Estimated by a model fitted to DFT

Calculations on a nearest-neighbor pair of a Si_Ga substitution and sodium at a gallium site in monoclinic Ga2O3 with ML-estimated HSE06 yield an energy gain upon Na_Ga(0) + Si_Ga(+1) → Na_Ga–Si_Ga(+1) of 0.48 eV.

Calculations on interstitial Fe adjacent to Si substituting for Al in wurtzite AlN in P63mc with estimated HSE06 yield a defect-pair binding energy for Si_Al(-1) + Fe_i(0) → Si_Al–Fe_i(-1) of 1.2 eV.

With surrogate HSE06, we obtain for As on O's site next to a vacancy of Hf in monoclinic HfO2 an energy released by the reaction As_O(+5) + v_Hf(0) → As_O–v_Hf(+5) of 6.92 eV.

With ML-HSE06, we obtain for Sn in place of one Si atom next to Sn replacing a Si atom in α-quartz SiO2 in P3221 a pair binding energy at total charge -2 of -0.32 eV.

With ML-HSE06, we obtain for silicon at an indium site next to zirconium substituting for zinc in crystalline InGaZnO4, with Ga and Zn ordered in rows a charge-conserving binding energy for Si_In(+1) + Zr_Zn(+2) → Si_In–Zr_Zn(+3) of -0.26 eV.

Calculations on Si on C's site next to interstitial Cl in C in Fd-3m with ML-predicted HSE06 yield a E_B (neutral) of 0.23 eV.

Calculations on a Hf atom occupying a Sn site next to Si in place of one Sn atom in litharge-type SnO with surrogate HSE06 yield a reaction energy gain for Hf_Sn(0) + Si_Sn(0) → Hf_Sn–Si_Sn(0) of 0.1 eV.

With ML-DFT-HSE06, we obtain for the complex formed by a vanadium interstitial defect and C replacing N in GaN a pair binding energy for (C_N–vanadium_i)^+ from C_N^- + vanadium_i^2+ (isolated defects minus complex) of 1.59 eV.

Calculations on Hf on B's site next to interstitial H in h-BN in P63/mmc with ML-predicted HSE06 yield an energy released by the reaction Hf_B(0) + H_i(-1) → Hf_B–H_i(-1) of 1.31 eV.

With ML-HSE06, we obtain for Mg on Zn's site next to N on O's site in wurtzite ZnO in P63mc a Fermi-level-dependent binding energy at mid-gap of 0.01 eV.

With ML-predicted HSE06, we obtain for the 1NN complex of substitutional Sn on the Mg site with the F_O substitutional defect in rock-salt MgO a binding energy (positive if they attract) (F_O(+1) + Sn_Mg(+2) → F_O–Sn_Mg(+3)) of -1.13 eV.

Calculations on a Cl interstitial next to a H_i interstitial in GaSb-I with ML-predicted HSE06 yield a defect-pair binding energy for Cl_i(+1) + H_i(+1) → Cl_i–H_i(+2) of 0.11 eV.

With estimated HSE06, we obtain for the first-neighbour pair formed by a single F atom replacing As and substitutional Zn on the Ga site in ZB GaAs a reaction energy gain for F_As(+2) + Zn_Ga(-1) → F_As–Zn_Ga(+1) of 1.11 eV.

With ML-HSE06, we obtain for a nearest-neighbor pair of Ru at a Si site and a Pt_Si substitution in diamond cubic Si a defect-pair binding energy for Pt_Si(0) + Ru_Si(+2) → Pt_Si–Ru_Si(+2) of 0.88 eV.

Calculations on beryllium replacing a gallium atom paired with interstitial chlorine in zinc-blende GaP in F-43m with ML-HSE06 yield an association energy for Be_Ga(-1) + Cl_i(+1) → Be_Ga–Cl_i(0) of 1.04 eV.

Calculations on interstitial C beside In substituting for C in 4H-SiC in P63mc with ML-estimated HSE06 yield an equilibrium binding energy at mid-gap of 2.1 eV.

With surrogate HSE06, we obtain for the first-neighbour pair formed by Na occupying one Ti site and the F interstitial in rutile TiO2 a binding energy (positive if they attract) (Na_Ti(-3) + F_i(-1) → Na_Ti–F_i(-4)) of 0.21 eV.

Calculations on the N interstitial directly beside Sb substituting for Zr in monoclinic ZrO2 with surrogate HSE06 yield a binding energy associated with Sb_Zr(+1) + N_i(-2) → Sb_Zr–N_i(-1) of 0.84 eV.

With ML-estimated HSE06, we obtain for the nearest-neighbour pair of the F-on-S substitution and the Cl_S substitutional defect in bulk 2H-WS2 a binding energy associated with Cl_S(0) + F_S(0) → Cl_S–F_S(0) of 0.68 eV.

With surrogate HSE06, we obtain for a nearest-neighbor pair of Ti at a Mo site and substitutional Ti on the Mo sublattice in bulk 2H-MoS2 a reaction energy gain for Ti_Mo(-1) + Ti_Mo(0) → Ti_Mo–Ti_Mo(-1) of 0.29 eV.

Calculations on Ti on Y's site next to interstitial C in cubic Y2O3 with estimated HSE06 yield an energy gain upon Ti_Y(-1) + C_i(-2) → Ti_Y–C_i(-3) of 0.32 eV.

Calculations on substitutional P on the Si sublattice next to an extra, interstitial Si atom in β-Si3N4 in P63/m with ML-HSE06 yield a binding energy for P_Si(+1) + Si_i(0) → P_Si–Si_i(+1) of 1.9 eV.

With estimated HSE06, we obtain for the Ga_Al-N_i complex in alpha-Al2O3 in R-3c a binding energy (positive if they attract) (Ga_Al(0) + N_i(0) → Ga_Al–N_i(0)) of 0.05 eV.

With ML-estimated HSE06, we obtain for C on the Hf sublattice directly beside Ti occupying one Hf site in hafnon, HfSiO4 an association energy for C_Hf(-4) + Ti_Hf(-2) → C_Hf–Ti_Hf(-6) of -1.35 eV.

With ML-predicted HSE06, we obtain for the Sr_Al-Be_i pair in zinc-blende AlAs a binding energy with the Fermi level at mid-gap of 1.37 eV.

With surrogate HSE06, we obtain for the first-neighbour pair formed by the Cu interstitial and the V_Si defect in Si2N2O in Cmc21 an energy lowering upon pairing, v_Si(-4) + Cu_i(+1) → v_Si–Cu_i(-3) of 5.2 eV.

Calculations on a missing Ge atom paired with an extra, interstitial Cu atom in zinc-blende SiGe (an ordered alloy) with surrogate HSE06 yield a binding energy of the pair in charge state +1 of 1.28 eV.

Calculations on the Ag_Ge substitutional defect immediately neighbouring Sb substituting for Ge in germanium with ML-estimated HSE06 yield a neutral-state association energy of 1.14 eV.

Calculations on silver in place of one zirconium atom paired with sodium in place of one zirconium atom in Hf0.5Zr0.5O2 in hafnia's polar orthorhombic form, with Hf and Zr in alternate (001) planes with estimated HSE06 yield a binding energy (positive if they attract) (between neutral defects) of 1.07 eV.

Calculations on a nearest-neighbor pair of Li on the Si site and substitutional F on the O sublattice in zircon (ZrSiO4) with ML-estimated HSE06 yield a binding energy of the neutral pair of 6.02 eV.

Calculations on a complex of In in place of one La atom and W replacing a La atom in rhombohedral LaAlO3 with estimated HSE06 yield a charge-conserving binding energy for In_La(0) + W_La(+2) → In_La–W_La(+2) of 0.22 eV.

With estimated HSE06, we obtain for Al on Ca's site next to interstitial H in cubic CaF2 a binding energy of the -2 complex of 0.28 eV.